Learned estimates of DFT results for real and hypothetical materials.

| compound | theory | specific interface energy γ_i [J m⁻²] |
|---|---|---|
| YAu on SiGe(110) | ML-r2SCAN | 0.12 |
| VAu₂/CdZnTe₂(110) metal-semiconductor junction | ML-r2SCAN | 0.71 |
| CuZn/AlGaAs₂(110) metal-semiconductor junction | ML-r2SCAN | 1.04 |
| Mo3S4 on AlN(0001) | ML-r2SCAN | 2.00 |